ML-DFT (r2SCAN) predicts that PtIn₂Al₆ (P6̄2m) has an interband ε2 (2 eV) of 40.7.

ML-DFT (r2SCAN) predicts that Ba₂Ge₃Ga₄Sn (P6̄m2) has an interband ε2 (2 eV) of 24.8.

ML-DFT (r2SCAN) gives MgZrAl (P4/mmm) an interband ε2 (2 eV) of 20.6.

ML-DFT (r2SCAN) predicts that Cr₅As (C2/m) has an interband ε2 (2 eV) of 23.4.

ML-DFT (r2SCAN) gives W₅Cu₇ (Cmmm) an interband ε2 (2 eV) of 24.9.

ML-DFT (r2SCAN) gives MoZn₄In (F4̄3m) an interband ε2 (2 eV) of 19.2.

ML-DFT (r2SCAN) predicts that CrMn₂MgN (P4/mmm) has an interband ε2 (2 eV) of 15.5.

ML-DFT (r2SCAN) predicts that TaMn₂Ir (P4/nmm) has an interband ε2 (2 eV) of 27.2.

ML-DFT (r2SCAN) gives La₂Ni₆InGe (C2/m) an interband ε2 (2 eV) of 17.8.

ML-r2SCAN+rVV10 predicts that Sc₆Sb₃PS₂ (C2/m) has an interband ε2 (2 eV) of 11.2.

ML-DFT (r2SCAN) gives Ti₆IrPt (Pm3̄) an interband ε2 (2 eV) of 26.7.

ML-DFT (r2SCAN) gives La₄CaSi₃ (I4/mcm) an interband ε2 (2 eV) of 19.4.